Within ML-r2SCAN+rVV10, the (10-1) surface of Ba2GaBiAs [P21/m] is found to have a tensile surface stress τ averaged over in-plane directions of 0.22 N/m.

Within ML-r2SCAN meta-GGA, a (10-10)-oriented surface of GeNTi2 [P6_3/mmc, #194] is found to have a tensile surface stress τ averaged over in-plane directions of 2.09 N/m.

A (11-28)-oriented surface of O4PtRh2Ti [P6_3/mmc, #194] was studied in ML-r2SCAN meta-GGA, where its tensile surface stress τ averaged over in-plane directions equals 1.18 N/m.

Within ML-r2SCAN meta-GGA, the (001) surface of Ti4GaGe [Pmma] is found to have a tensile surface stress τ averaged over in-plane directions of 1.57 N/m.

The (100) surface of SrRh4B4 [P42/n] was studied in ML-r2SCAN meta-GGA, where its tensile surface stress τ averaged over in-plane directions equals 0.23 N/m.

A (100)-oriented surface of CuNb3 [P4_2/n, #86] was studied in ML-r2SCAN meta-GGA, where its tensile surface stress τ averaged over in-plane directions equals 2.06 N/m.

A (001)-oriented surface of BNa5O4 [I222, #23] was studied in ML-r2SCAN meta-GGA, where its tensile surface stress τ averaged over in-plane directions equals 0.37 N/m.

A (010)-oriented surface of Mg2O3Zn [Immm, #71] was studied in ML-r2SCAN+U, where its tensile surface stress τ averaged over in-plane directions equals 3.49 N/m.

A (210)-oriented surface of Ba2CuTaTe5 [P4mm, #99] was studied in ML-r2SCAN+rVV10, where its tensile surface stress τ averaged over in-plane directions equals 0.30 N/m.

Within ML-r2SCAN meta-GGA, a (001)-oriented surface of AlCo4Hf3 [P4/mmm, #123] is found to have a tensile surface stress τ averaged over in-plane directions of 2.13 N/m.

A (011)-oriented surface of Si2TiW3 [F222, #22] was studied in ML-r2SCAN meta-GGA, where its tensile surface stress τ averaged over in-plane directions equals 2.68 N/m.

Within ML-r2SCAN meta-GGA, a (010)-oriented surface of Ga2MnSi3 [Cmmm, #65] is found to have a tensile surface stress τ averaged over in-plane directions of 1.01 N/m.

Within ML-r2SCAN+rVV10, a (110)-oriented surface of ordered In0.25Ga0.75As [P-43m, #215] is found to have a tensile surface stress τ averaged over in-plane directions of 0.62 N/m.

Within ML-r2SCAN meta-GGA, a (010)-oriented surface of Gd2PtSn2 [C2/m, #12] is found to have a tensile surface stress τ averaged over in-plane directions of 0.93 N/m.

Within ML-r2SCAN meta-GGA, the (11-21) surface of Hf2TiHg3B4 [P-3m1] is found to have a tensile surface stress τ averaged over in-plane directions of 2.01 N/m.

Within ML-r2SCAN meta-GGA, the (104) surface of CaTe2PN [P4/nmm] is found to have a tensile surface stress τ averaged over in-plane directions of 0.23 N/m.

Within ML-r2SCAN+U, the (110) surface of K2NaNiF6 [I4/mmm] is found to have a tensile surface stress τ averaged over in-plane directions of 0.20 N/m.

A (11-1)-oriented surface of AgS2Sm [P2_1/c, #14] was studied in ML-r2SCAN meta-GGA, where its tensile surface stress τ averaged over in-plane directions equals 0.54 N/m.

A (10-2)-oriented surface of yttrium monoselenide [P2_1/m, #11] was studied in ML-r2SCAN meta-GGA, where its tensile surface stress τ averaged over in-plane directions equals 1.39 N/m.

Within ML-r2SCAN meta-GGA, a (100)-oriented surface of half-Heusler AsBeLi is found to have a tensile surface stress τ averaged over in-plane directions of 0.06 N/m.

Within ML-r2SCAN+rVV10, a (0001)-oriented surface of Pd5S2 [P312, #149] is found to have a tensile surface stress τ averaged over in-plane directions of 1.09 N/m.

Within ML-r2SCAN+rVV10, a (110)-oriented surface of ordered Cd0.5Zn0.5Te [I-42d, #122] is found to have a tensile surface stress τ averaged over in-plane directions of 0.30 N/m.

Within ML-r2SCAN meta-GGA, a (010)-oriented surface of Al3CoHf [Pnma, #62] is found to have a tensile surface stress τ averaged over in-plane directions of 1.33 N/m.

A (0001)-oriented surface of O6PbSrW [P312, #149] was studied in ML-r2SCAN meta-GGA, where its tensile surface stress τ averaged over in-plane directions equals -1.16 N/m.

A (10-1)-oriented surface of C8H5FO4 [P2_1/m, #11] was studied in ML-r2SCAN+rVV10, where its tensile surface stress τ averaged over in-plane directions equals 0.02 N/m.

Within ML-r2SCAN meta-GGA, a (101)-oriented surface of Cr8O32Pb7Po [P1, #1] is found to have a tensile surface stress τ averaged over in-plane directions of 0.30 N/m.

Within ML-r2SCAN meta-GGA, a (010)-oriented surface of BaO17Th5Y4 [P2_1/m, #11] is found to have a tensile surface stress τ averaged over in-plane directions of 0.94 N/m.

The (10-11) surface of Sc2MnAlBi [P-6m2] was studied in ML-r2SCAN meta-GGA, where its tensile surface stress τ averaged over in-plane directions equals 0.57 N/m.

Within ML-r2SCAN meta-GGA, a (103)-oriented surface of Al2GdMn2 [I4/mmm, #139] is found to have a tensile surface stress τ averaged over in-plane directions of 0.37 N/m.

Within ML-r2SCAN meta-GGA, a (10-10)-oriented surface of BBi3O9W [P6_3, #173] is found to have a tensile surface stress τ averaged over in-plane directions of -0.01 N/m.

The (11-20) surface of Sc7Nb2 [P-3m1] was studied in ML-r2SCAN meta-GGA, where its tensile surface stress τ averaged over in-plane directions equals 0.82 N/m.

The (10-11) surface of Al2Co17 [R-3m] was studied in ML-r2SCAN meta-GGA, where its tensile surface stress τ averaged over in-plane directions equals 1.80 N/m.